Surrogate-model predictions

## film of cubic BaZrO₃(100) on α-NaFeO2-type KBiS₂(101̄4)
ML-r²SCAN+rVV10 results
work of interfacial separation: 1.28 J/m2

## film of hexagonal LiPd(101̄0) on tetragonal PbTiO₃(100)
ML-r²SCAN+rVV10 results
remark: this method failed a lab check: work of separation
work of interfacial separation: 2.05 J/m2

## Fm-3m LaS(100) on Pnma ZrPtGe(001)
ML-r²SCAN+rVV10 results
work of interfacial separation: 2.1 J/m2

## film of hexagonal Hf₃Al₃C₅(0001) on rhombohedral ScCl₃(0001)
ML-r²SCAN+rVV10 results
remark: this method failed a lab check: work of separation
work of interfacial separation: 0.74 J/m2

## film of cubic YZn(100) on anti-ThCr2Si2-type Gd₂BiO₂(101)
ML-r²SCAN+rVV10 results
work of interfacial separation: 2.37 J/m2

## film of tetragonal Zr₅Te₄(100) on tetragonal YSi₂(001)
ML-r²SCAN+rVV10 results
work of interfacial separation: 0.79 J/m2

## film of cubic CoSi(111) on trigonal ZrTe₂(0001)
ML-r²SCAN+rVV10 results
work of interfacial separation: 1.3 J/m2

## film of CsCl-type TiTc(111) on hexagonal ZnS(0001)A [4H polytype]
ML-r²SCAN+rVV10 results
remark: this method failed a lab check: work of separation
work of interfacial separation: 2.38 J/m2

## film of cubic ScAl₃(100) on tetragonal BaSrTi₂O₆(110) [perovskite (100)]
ML-r²SCAN+rVV10 results
remark: this method failed a lab check: work of separation
work of interfacial separation: 2.34 J/m2

## film of tetragonal Sr₂Nb₅O₉(001) on cubic CoAl(110)
ML-r²SCAN+rVV10 results
work of interfacial separation: 1.96 J/m2

## film of C49 ZrSi₂(001) on face-centered cubic Pt(110)
ML-r²SCAN+rVV10 results
work of interfacial separation: 4.76 J/m2

## film of cubic TiRu(111) on orthorhombic Ag₃AsS₄(010)
ML-r²SCAN+rVV10 results
remark: this method failed a lab check: work of separation
work of interfacial separation: 2.97 J/m2

## film of tetragonal Pt₂Si(112) on tetragonal Mn₂Au(110)
ML-r²SCAN+rVV10 results
work of interfacial separation: 2.9 J/m2

## film of hexagonal Co(101̄1) on rhombohedral Bi(011̄2)
ML-r²SCAN+rVV10 results
work of interfacial separation: 2.35 J/m2

## film of TiN(001) on Sr-terminated SrHfO₃(101)
ML-r²SCAN+rVV10 results
remark: this method failed a lab check: a work of adhesion's change between two substrates
work of separation (WoS): 1.05 J/m2

## P63/mmc PdTe(10-10) on Fm-3m ThP(100)
ML-r²SCAN+rVV10 results
work of interfacial separation: 1.15 J/m2

## film of cubic HfB₁₂(111) on orthorhombic ZrGe₂(010)
ML-r²SCAN+rVV10 results
work of interfacial separation: 4.08 J/m2

## film of La(001) on B-terminated MgB₂(101̄4)
ML-r²SCAN+rVV10 results
remark: this method has passed no lab check, and failed one on pairs that react
work of separation (WoS): 2.65 J/m2

## film of tetragonal Pr₂O₂Te(101) on tetragonal Sr₂TiO₄(110)
ML-r²SCAN+rVV10 results
work of interfacial separation: 0.82 J/m2

## P21/c Co2Al9(001) on Im-3m Cs(100)
ML-r²SCAN+rVV10 results
work of interfacial separation: 0.85 J/m2

## film of tetragonal TiAl(101) on hexagonal MoP(101̄1)
ML-r²SCAN+rVV10 results
work of interfacial separation: 3.92 J/m2

## P63/mmc Ru(10-10) on I-42d AgGaSe2(110)
ML-r²SCAN+rVV10 results
remark: this method failed a lab check: work of separation
work of interfacial separation: 2.47 J/m2

## film of Pt(001) on MgCO₃(101̄4)
ML-r²SCAN+rVV10 results
remark: this method failed a lab check: a work of adhesion's change between two substrates
work of separation (WoS): 0.61 J/m2

## film of hexagonal Cr₂AlC(0001) on monoclinic Te₂O₅(001)
ML-r²SCAN+rVV10 results
remark: this method failed a lab check: work of separation
work of interfacial separation: 3.11 J/m2

## film of trigonal SiO₂(101̄1) on rhombohedral BaNiF₆(101̄0)
ML-r²SCAN+rVV10 results
work of interfacial separation: 1.18 J/m2

## film of cubic Nb₃Ge(100) on TaN(101̄1) (P6̄2m)
ML-r²SCAN+rVV10 results
work of interfacial separation: 3.87 J/m2

## film of full-Heusler Co₂MnSn(111) on hexagonal CdSe(101̄0)
ML-r²SCAN+rVV10 results
remark: this method failed a lab check: work of separation
work of interfacial separation: 1.86 J/m2

## film of hexagonal AlN(101̄0) on orthorhombic ScAlO₃(110)
ML-r²SCAN+rVV10 results
work of interfacial separation: 2.79 J/m2

## Fm-3m Ir(100) on F-43m BeS(100)
ML-r²SCAN+rVV10 results
remark: this method failed a lab check: work of separation
work of interfacial separation: 2.09 J/m2

## F-43m AlSb(111)B on R-3m Ca2AsI(0001)
ML-r²SCAN+rVV10 results
work of interfacial separation: 0.24 J/m2

## film of tetragonal W₂B(101) on hexagonal BaAg₅(101̄0)
ML-r²SCAN+rVV10 results
work of interfacial separation: 2.65 J/m2

## film of cubic SrTl(110) on tetragonal ZrSiS(001)
ML-r²SCAN+rVV10 results
work of interfacial separation: 0.98 J/m2